The (001) surface plane of tetragonal Al4Pd4TeZn6 [P4mm] was studied in ML-RPBE, where its energy of hydrogen adsorption with the revised Perdew–Burke–Ernzerhof (RPBE) functional equals 0.4 eV. The (011) surface of Ti4Re3Al [Pmmm] was studied in ML-RPBE, where its energy of hydrogen adsorption with the revised Perdew–Burke–Ernzerhof (RPBE) functional equals -0.9 eV.